Properties predicted by machine learning for possibly hypothetical materials:

When Nb9Ti4Tm8Zn3 (space group No. 38) is calculated with ML-r²SCAN, the ρλ is 23.3 ×10⁻¹⁶ Ω m².

We ran ML-r²SCAN on Al2Se2Ti5 (space group No. 64) and found that its ρλ is 43.8 ×10⁻¹⁶ Ω m².

We ran ML-r²SCAN on LuRh2Sb2 (space group No. 129) and found that its ρλ is 16.1 ×10⁻¹⁶ Ω m².

We ran ML-r²SCAN on Al12Ca4FeNb3 (space group No. 160) and found that its ρλ is 32.8 ×10⁻¹⁶ Ω m².